| Crystal | Space group | Theory | Remark | Result |
|---|---|---|---|---|
| La<sub>6</sub>As<sub>3</sub>OS<sub>2</sub> | C2/m | ML-r2SCAN+rVV10 | - | maximum Drude plasma frequency 3.6 eV |
| Mg<sub>2</sub>Y<sub>3</sub>Ba | P4/mmm | ML-r²SCAN | probably metallic, and in good metals electrons carry most of the heat | minimum lattice thermal conductivity κ<sub>min</sub> 0.44 W/m·K |